Machine-learning estimates, not calculations

- zircon, ZrSiO4, interstitially diffusing S, q = +2: ML-r2SCAN long-range migration barrier 1.32 eV
- diamond, +1 state of As in interstitial configuration: estimated r2SCAN migration energy 4.52 eV
- 4H-SiC, In(Si) diffusing via V(Si) in the +1 charge state: ML-estimated HSE06 kinetic barrier to long-range diffusion 7.06 eV
- bcc Ta, Ga_Ta–V_Ta pair: ML-r2SCAN hopping barrier for long-range diffusion 0.91 eV
- SnO in P4/nmm, +2 state of interstitial Mn atoms, tetragonal: surrogate r2SCAN long-range migration barrier 0.65 eV
- In2O3, Ni atom at an interstitial site [+1], bixbyite: surrogate r2SCAN activation energy for migration 0.58 eV
- anatase TiO2, Lu in interstitial configuration carrying total charge +3: estimated HSE06 migration energy 1.54 eV
- Co in P63/mmc, Ni_Co + V_Co complex, hcp: ML-r2SCAN diffusion barrier 0.82 eV
- Ni, vacancy-assisted Sb on Ni sites (with V_Ni), fcc: surrogate r2SCAN activation energy for migration 1.33 eV
- ZnTe in F-43m, interstitial Br atom [+1], zinc-blende: estimated r2SCAN migration barrier 0.68 eV
- ZrO2 in P21/c, C_O–V_O pair [-2], monoclinic: ML-estimated HSE06 hopping barrier for long-range diffusion 3.09 eV
- rutile SnO2, vacancy-mediated C_O (V_O partner), q = +2: estimated HSE06 long-range migration barrier 2.15 eV
- LaAlO3, Au atom at an interstitial site in charge state +1, rhombohedral: ML-estimated r2SCAN migration barrier 1.15 eV
- CdTe, interstitial Au atoms with charge +1, zinc-blende: ML-HSE06 kinetic barrier to long-range diffusion 0.53 eV
- AlAs in F-43m, interstitial He atoms [0], zinc-blende: estimated r2SCAN diffusion barrier 0.85 eV
- Ge in Fd-3m, Ta migration by the interstitial mechanism, diamond-cubic, charge +2: ML-estimated r2SCAN long-range migration barrier 1.72 eV
- β-Ga2O3, 0 state of Ni interstitial: ML-estimated HSE06 migration barrier 0.38 eV
- HfO2, +3 state of N_O + V_O complex, polar orthorhombic: ML-estimated r2SCAN long-range migration barrier 1.17 eV
- Cu2O in Pn-3m, migration of interstitial carbon, cuprite, charge -2: surrogate r2SCAN rate-limiting migration barrier 1.17 eV
- Sc2O3 in Ia-3, Ca_i carrying total charge +2, bixbyite: ML-estimated r2SCAN migration energy 1.83 eV
- Al2O3 in R-3c, migration of interstitial cadmium, corundum, charge +2: ML-predicted r2SCAN energy barrier for diffusion (excluding formation) 2.23 eV
- Si in Fd-3m, chromium migration by the interstitial mechanism, diamond-cubic, charge +1: ML-predicted r2SCAN migration barrier 0.79 eV
- BeO in P63mc, Ti_i in charge state +4, wurtzite: ML-estimated r2SCAN diffusion barrier 2.52 eV
- HfSiO4 in I41/amd, Mo interstitial [+1], zircon-type: estimated r2SCAN migration barrier 1.02 eV